Properties predicted by machine learning (not simulated directly).

We ran ML-r²SCAN on Ti7Sn8Ir4PdPt4 (Pm) and found that its m_e* (DOS) is 1.70 m₀.

When Sr3Pt7Al2 (R-3m) is calculated with ML-r²SCAN, the characteristic Debye temperature Θ is 270 K.

When AlGeMoO6 (P4_2nm) is calculated with ML-r²SCAN+U, the m_h (∥ ab) is 3.9 m₀.

We ran ML-r²SCAN+rVV10 on Sc6PdI10 (P-1) and found that its minimum lattice thermal conductivity is 0.352 W/mK.

We ran ML-r²SCAN shifted to the HSE06 gap + spin-orbit coupling on FrSbF6 (R-3) and found that its refractive-index anisotropy at 589 nm is 0.0059.

When C12H14N2O2S2 (P-1) is calculated with ML-HSE, the optical reflectivity at photon energies below E_g is 0.069.

We ran ML-r²SCAN on Sr3Tc2O7 (I4/mmm) and found that its pressure coefficient of the band gap dE_g/dP is -11 meV/GPa.

We ran ML-r²SCAN on neutral Va_O in CuVO3 (Ibca) and found that its total magnetic moment change ΔM upon vacancy formation is 1.148 μ_B.

When YCr2Ni2Mo2 (P4/mmm) is calculated with ML-r²SCAN, the spin polarization of the current is 0 %.

We ran ML-r²SCAN on SrYP2 (P4/mmm) and found that its spectral width of the indefinite-permittivity range is 0.009 eV.

We ran ML-r²SCAN on Y4Rh9Si5 (R-3m) and found that its characteristic Debye temperature Θ is 430 K.

We ran ML-r²SCAN on Zr3Mn2SiNi3C (R-3m) and found that its net spin moment is 0.001 μB per atom.